# Neural-network predictions for real and hypothetical materials (not simulated directly)

TbScFe2Si4 in Cmcm
functional: ML-r²SCAN
ωp: 2.37 eV